Estimates, from a fitted model

Columns: ML-estimated average atomic volume [Å³]; ML-estimated energy of formation [eV/at.]
UGeAg is 21 -0.32
RbUSO₆Cl is 18.3 -2.4
La₂UO₆ [C2] is 15.1 -3.7
ThSbO₄F is 13.7 -3.0
KUSeO6F is 16.4 -2.3
SrPuO₃ is 15.5 -3.4
ThN₂Cl₄ is 26 -1.6
KAlUSe₄ [P2₁/c] is 29 -1.4